These calculated values have been blurred a little, so none is exact.

In the approximate dielectric-dependent hybrid + spin-orbit coupling description of the SrGeO3/KNb0.75Sb0.25O3 interface on SrTiO3(001) (remark: this method failed a lab check: barrier for electrons), the electron barrier from the first layer into the second is about 0.7 eV.
Based on approximate HSE06 + spin-orbit coupling, the electron barrier from the first layer into the second for the ZnSSe (Se content 56.25%)/GaPSb (Sb content 6.25%) interface on GaP0.9375Sb0.0625(110) (remark: this method failed a lab check: barrier for electrons) is estimated at 0.29 eV.
We report the approximate HSE06 + spin-orbit coupling electron barrier from the first layer into the second for the MgSe/MgSTe (Te content 18.75%) interface on MgSe(001) as 0.09 eV.
For the electron barrier from the first layer into the second of the GaAsP (P content 18.75%)/GaAs interface on GaAs(110), approximate HSE06 + spin-orbit coupling yields about -0.4 eV.
The approximate HSE06 + spin-orbit coupling number for the electron barrier from the first layer into the second of the InPSb (Sb content 50%)/AlSb interface on InP0.5Sb0.5(001) is about 1.0 eV.
Based on approximate dielectric-dependent hybrid + spin-orbit coupling, the electron barrier from the first layer into the second for the β-(Al0.75Ga0.25)2O3/β-AlGaO3 interface on β-AlGaO3(010) is estimated at about -0.52 eV.
Within the approximate HSE06 + spin-orbit coupling approximation, the electron barrier from the first layer into the second for the In0.9375Ga0.0625As0.0625P0.9375/In0.625Al0.375As0.8125P0.1875 interface on InP(001) takes the value about 0.11 eV.
